Approximate values: calculated results with some random noise added.

This section concerns Ca migration by the interstitial mechanism in ZrSiO4 (I41/amd, zircon-type, charge +2), whose migration barrier (along [0 0 1]) in approximate HSE06 is 0.1 eV.
For interstitial C (C_i) diffusion in polar orthorhombic hafnium(IV) oxide (+4 charge state), the migration barrier (along [0 0 1]) at the approximate r2SCAN level of theory is 0.71 eV.
Note that the approximate r2SCAN migration barrier (in all three dimensions) for interstitial Co (Co_i) diffusion in zinc-blende ZnSe (+1 charge state, unpaired electrons: 2) is 0.60 eV.
The table lists the approximate r2SCAN migration barrier (along [0 0 1]) for migration of the C_O–V_O pair in α-quartz silicon(IV) oxide (-2 charge state) (remark: The r2SCAN search in the smaller supercell gave a path whose top lies 0.4 eV above this path's highest saddle in that same cell; In r2SCAN a form with the empty site further from the guest, or the host further rearranged, lies up to 0.8 eV below the lowest compact form; The r2SCAN search in 72 sites also met a path whose top is at only about 4.2 eV; The lowest form's or the saddle's largest moves, in the smaller cell and then in HSE06, add up to over 0.8 Å, so HSE06's value is less sure) as 4.7 eV.
The table lists the approximate HSE06 migration barrier (in all three dimensions) for interstitial Cl (Cl_i) diffusion in zinc-blende indium monophosphide (+1 charge state) as about 1.9 eV.
We report the approximate r2SCAN migration barrier (in all three dimensions) for migration of the In_Sn–V_Sn pair in rutile tin(IV) oxide (-5 charge state) (remark: r2SCAN's barrier changed by -0.46 eV from the smaller supercell to the larger, so it may not be converged in the cell's size; The guest and the vacancy have formal charges of one sign, so they may repel, and be kept together only by the definition) as about 2.4 eV.
We consider interstitial Mn (Mn_i) diffusion in rhombohedral lithium metatantalate (+3 charge state, unpaired electrons: 4), for which the approximate r2SCAN migration barrier (within the (0 0 1) plane) is 1.74 eV.
[approximate HSE06] The migration barrier (along [0 0 1]) for interstitial Al (Al_i) diffusion in polar orthorhombic hafnium(IV) oxide (+1 charge state) is 2.6 eV.
The migration barrier (along [0 0 1]) that approximate HSE06 assigns to interstitial He (He_i) diffusion in α-quartz silicon(IV) oxide (neutral) is about 0.23 eV.
If you need the migration barrier (in all three dimensions) for migration of the N_S–V_S pair in zinc-blende ZnS (+1 charge state), approximate HSE06 gives about 2.96 eV.
Note on interstitial W (W_i) diffusion in 4H-carborundum (neutral): migration barrier (within the (0 0 1) plane) with approximate r2SCAN is 2.79 eV.
The approximate HSE06 value of the migration barrier (in all three dimensions) for interstitial O (O_i) diffusion in diamond-cubic carbon (neutral) is about 3.16 eV.
In approximate r2SCAN, the migration barrier (along [0 0 1]) associated with Pd migration by the interstitial mechanism in ZrSiO4 (I41/amd, zircon-type, charge 0) is 0.0 eV.
Entry for Si migration by the interstitial mechanism in GaSb (F-43m, zinc-blende, charge 0): approximate HSE06 migration barrier (in all three dimensions) = 0.46 eV.
The approximate r2SCAN data give the migration barrier (in all three dimensions) for interstitial Cu (Cu_i) diffusion in 4H-carborundum (+1 charge state) as about 1.8 eV.
What does approximate HSE06 give for the migration barrier (in all three dimensions) of interstitial W (W_i) diffusion in zinc-blende ZnSe (+3 charge state, unpaired electrons: 3)? 1.13 eV.
Q: What is the approximate HSE06 migration barrier (in all three dimensions) for interstitial Ge (Ge_i) diffusion in cuprite red copper oxide (+2 charge state)? A: 0.66 eV.
